KRb3Mg2Zr2Se8 (P212121) by ML-r²SCAN+rVV10 => valence-band density-of-states effective mass 2.86 m₀